# Approximate values from a learned model for real and hypothetical materials (not simulated directly)

crystal, symmetry, system, functional, remark, result
Cs3SbTe4, Pnma, (021) surface, ML-r2SCAN+rVV10, -, surface formation energy 0.25 J/m2
Co2O3, Pbcn, "(001) surface, from the bulk band edges", ML-r²SCAN, -, IP 6.82 eV
ordered MgS0.25Se0.75, "R-3m, no. 166", (01-18) surface plane, ML-r²SCAN, -, surface formation energy 0.41 J/m2
Tl15Te4Pt2Se4, "P1, no. 1", -, ML-HSE06, -, predicted bandgap 0.00 eV
ZrSb3, "P2_1/m, no. 11", -, ML-r2SCAN+D4, -, shear modulus μ 36.2 GPa
Mg4P2Se, "Fd-3m, no. 227", -, ML-HSEsol, -, ε_s 9.9
NiAl(110) bonded to Zr-terminated SrZrO3(101), -, -, ML-r2SCAN+rVV10, this method failed a lab check, work of separation 1.45 J/m2
SnZrO4, "I-4m2, no. 119", "interstitial O diffusion, path: the easiest", ML-r2SCAN on a learned potential's paths, -, activation energy for migration 1.33 eV